Properties predicted by machine learning for known or invented materials.

ML-r2SCAN gives Hf₃Sn on a-ZrO₂, with 7 O/nm² at the interface (remark: a learned potential made the glass; this method failed a lab check) an effective workfunction Φ_eff of 3.6 eV.